VO2Br in bilayer form / ML-r2SCAN+rVV10 (remark: this method failed a lab check) / ideal work of separation: 0.244 J/m^2
Al2Sn2O5(OH)4 homobilayer (parent space group 1) / ML-r2SCAN+rVV10 (remark: this method failed a lab check) / ideal work of separation: 0.534 J/m^2
LaAs2Te4 in bilayer form / ML-r2SCAN+rVV10 (remark: this method failed a lab check) / ideal work of separation: 0.341 J/m^2
CuC2Te2Se6F6 in bilayer form / ML-r2SCAN+rVV10 (remark: this method failed a lab check) / ideal work of separation: 0.263 J/m^2
BiOI in bilayer form / ML-r2SCAN+rVV10 (remark: this method failed a lab check) / ideal work of separation: 0.270 J/m^2
As4Te3Se3 in bilayer form / ML-r2SCAN+rVV10 (remark: this method failed a lab check) / ideal work of separation: 0.332 J/m^2
NbNiTe3 in bilayer form / ML-r2SCAN+rVV10 (remark: this method failed a lab check) / ideal work of separation: 0.359 J/m^2
CaMgP2Se6 in bilayer form / ML-r2SCAN+rVV10 (remark: this method failed a lab check) / ideal work of separation: 0.222 J/m^2
bilayer Ta2NiSe6 / ML-r2SCAN+rVV10 (remark: this method failed a lab check) / ideal work of separation: 0.336 J/m^2
bilayer AuGeTe3 / ML-r2SCAN+rVV10 (remark: this method failed a lab check) / ideal work of separation: 0.341 J/m^2
KGa3H3O3 in bilayer form / ML-r2SCAN+rVV10 (remark: this method failed a lab check) / ideal work of separation: 0.295 J/m^2
NbAgP2S6 in bilayer form / ML-r2SCAN+rVV10 (remark: this method failed a lab check) / ideal work of separation: 0.254 J/m^2
TeS2 in bilayer form / ML-r2SCAN+rVV10 (remark: this method failed a lab check) / ideal work of separation: 0.276 J/m^2
LiInI4 in bilayer form / ML-r2SCAN+rVV10 (remark: this method failed a lab check) / ideal work of separation: 0.180 J/m^2
AgBiP2S6 in bilayer form / ML-r2SCAN+rVV10 (remark: this method failed a lab check) / ideal work of separation: 0.267 J/m^2
SnNi2Te2 in bilayer form / ML-r2SCAN+rVV10 (remark: this method failed a lab check) / ideal work of separation: 0.454 J/m^2